Estimated by a model fitted to DFT

Within surrogate HSE06, the nearest-neighbour configuration of the N-on-Se substitution and the F_i defect in zinc-blende ZnSe (remark: shallow levels aren't counted) is found to have a (0/-2) level measured from the valence band maximum of 1.02 eV. A vacancy of In next to interstitial N in CuAu-I ordered InGaAs2 (an ordered alloy) was studied in ML-predicted HSE06, where its binding energy (positive if they attract) (v_In(-1) + N_i(0) → v_In–N_i(-1)) equals 1.66 eV. Within surrogate r2SCAN, In_Au with a neighbouring V_Au in Au (fcc) is found to have a long-range migration barrier of 0.87 eV. Within ML-predicted HSE06, substitutional copper on the gallium sublattice next to lithium in place of one gallium atom in zinc-blende GaAs (remark: shallow levels aren't counted) is found to have a position of the -1/-2 level above the VBM of 0.38 eV. A complex of a vacancy left by a missing La atom and the Ta-on-La substitution at nearest-neighbour separation in rhombohedral LaAlO3 was studied in surrogate HSE06 (remark: shallow levels aren't counted), where its transition level below conduction band (+2/+1) equals 5.08 eV. The Pt_Si-C_i complex in 4H-SiC in P63mc was studied in estimated HSE06, where its defect-pair binding energy for Pt_Si(0) + C_i(+2) → Pt_Si–C_i(+2) equals 1.6 eV. Within ML-estimated HSE06, a nearest-neighbor pair of Ca in place of one Ga atom and C at a N site in wurtzite GaN in P63mc (remark: shallow levels aren't counted) is found to have a transition level above valence band (+2/0) of 0.8 eV. Within ML-predicted HSE06, Mn on Hf's site next to Si on Hf's site in monoclinic HfO2 (remark: shallow levels aren't counted) is found to have a transition level above valence band (-3/-4) of 5.46 eV.